Formula  Symmetry  System  Theory  Remark  Donor level (+/0) above E_v [eV]
Ge(SeO3)2  P21/c, No. 14  F_O defect  ML-r2SCAN with HSE06 band edges  further charges may be stable  2.72
Li3Zn2SbO6  C2/m, No. 12  Al_Zn defect  ML-r2SCAN with HSE06 band edges  further charges may be stable  4.26
MgO  P63mc, No. 186  Cr_Mg defect  ML-PBE0  further charges may be stable  4.30
ordered AlSb0.125As0.875  F-43m, No. 216  Sb_Al defect  ML-r2SCAN with HSE06 band edges  further charges may be stable  1.06
VO(PO4)  P4/n  Mo on V's site  ML-HSE  further charges may be stable  2.02
BaPd2S4  P21/m, No. 11  F_S defect  ML-DD-RSH-CAM  further charges may be stable  0.35
ordered In0.5Al0.5F3  R-3, No. 148  Va_F defect  ML-HSE  further charges may be stable  5.96
In6WO12  R-3, No. 148  H_i defect  ML-r2SCAN with HSE06 band edges  further charges may be stable  3.58
CaS2  C2/c  F on S's site  ML-r2SCAN+rVV10 with HSE06 band edges  further charges may be stable  0.57
Na2P3  Fmmm, No. 69  Na_i defect  ML-r2SCAN with HSE06 band edges  further charges may be stable  1.14
AgGa2AsSe2  I-4m2, No. 119  vanadium on the Ga site  ML-r2SCAN+rVV10 with HSE06 band edges  further charges may be stable  0.10
Ag3AsS4  Pmn21, No. 31  Br_S defect  ML-r2SCAN with HSE06 band edges  further charges may be stable  0.82
KSb3O8  Cmcm  interstitial O  ML-HSE  further charges may be stable  1.74
δ-SrSiO3  -  P_Si defect  ML-r2SCAN with HSE06 band edges  further charges may be stable  4.93
Ag2O  Pn-3m, No. 224  Mn_Ag defect  ML-r2SCAN with HSE06 band edges  further charges may be stable  1.07
Cu2SiSeS2  Imm2, No. 44  P_Si defect  ML-HSE  further charges may be stable  0.46
ZnS  P3m1, No. 156  F_S defect  ML-r2SCAN with HSE06 band edges  further charges may be stable  2.75
CuHg2InS4  Pmn21, No. 31  F_S defect  ML-HSE  further charges may be stable  0.72
CuC3N4H5S  Imm2, No. 44  Va_Cu defect  ML-HSE  further charges may be stable  0.25
Mg2Ge  Fm-3m  V on Mg's site  ML-HSE  further charges may be stable  0.13
LaTa3O9  C2/m, No. 12  W_Ta defect  ML-r2SCAN with HSE06 band edges  further charges may be stable  3.22
Zn2FeO4  P4322, No. 95  F_O defect  ML-HSE  further charges may be stable  1.53
HoCuO2  P21/c, No. 14  N_O defect  ML-HSE  further charges may be stable; 4f levels left out  0.23
CaGa2S4  Fddd, No. 70  Ni_Ga defect  ML-r2SCAN with HSE06 band edges  further charges may be stable  0.58